Output of a DFT surrogate (not first-principles results):

[ML-r2SCAN+rVV10 with HSE06 band edges] CaTi₂O₄ (010) on an aluminum nitride (112̄0) substrate (remark: this method failed a lab check): electron Schottky barrier = 2.2 eV